The material of interest, AsTe4Nb2, has an ML-estimated workfunction of 4.99 eV.